Surrogate-model predictions

Task: estimate the ML-predicted r2SCAN+rVV10 result for Fm-3m ZrN (100) covered by Im-3m Fe (110).
Answer: work per unit area to separate the interface into two free surfaces 2.67 J/m^2

Task: estimate the ML-predicted r2SCAN+rVV10 result for P63/mmc Os(0001) on Im-3m Li(111).
Answer: work per unit area to separate the interface into two free surfaces 2.73 J/m^2

Task: estimate the ML-predicted r2SCAN+rVV10 result for Fm-3m NaH (100) covered by P-3m1 Sc$_2$C (0001) (remark: this method failed a lab check: work of separation).
Answer: work per unit area to separate the interface into two free surfaces 1.04 J/m^2

Task: estimate the ML-predicted r2SCAN+rVV10 result for C2/c Nb$_2$O$_5$ (100) covered by Fm-3m Li$_2$O (111).
Answer: work per unit area to separate the interface into two free surfaces 0.97 J/m^2